Surrogate-model predictions

Within surrogate r2SCAN+rVV10, P4/mmm MnGa (001) grown on P42/mnm zinc fluoride (110) (remark: this method failed a lab check: work of separation) is found to have a W_sep of 1.53 J/m2.